Estimated by a model fitted to DFT

Compound; Functional; Remark; Work of separation [J/m²]
Lu(0001) on a BaNbO3(111) substrate; ML-estimated r²SCAN+rVV10; -; 2.8
WB2(0001) on a ZnSe(111)A substrate; ML-estimated r²SCAN+rVV10; this method failed a lab check: work of separation; 2.1
Pm-3m YPd3(110) on Fm-3m Rb2SnCl6(110); ML-estimated r²SCAN+rVV10; this method failed a lab check: work of separation; 1.5
Ag(100) on a Re(10-10) substrate; ML-estimated r²SCAN+rVV10; -; 3.3
ScPd3(111) on a Co2FeAl(100) substrate; ML-estimated r²SCAN+rVV10; -; 3.4
Fm-3m CoSi2(110) on Pm-3m YMg(100); ML-estimated r²SCAN+rVV10; -; 3.3
TiB(001) on a Pt2Si(112) substrate; ML-estimated r²SCAN+rVV10; -; 3.7
Li(100) on a Co2FeAl(100) substrate; ML-estimated r²SCAN+rVV10; -; 2.5
SrNbO3(010) on a CuGaSe2(110) substrate; ML-estimated r²SCAN+rVV10; this method failed a lab check: work of separation; 1.2
HoS(100) on a PbS(110) substrate; ML-estimated r²SCAN+rVV10; this method failed a lab check: work of separation; 0.9
GaSb(100) on a Cu2CdSnTe4(001) substrate; ML-estimated r²SCAN+rVV10; -; 1.2
Nb6C5(110) on a Pd7Se4(010) substrate; ML-estimated r²SCAN+rVV10; -; 3.4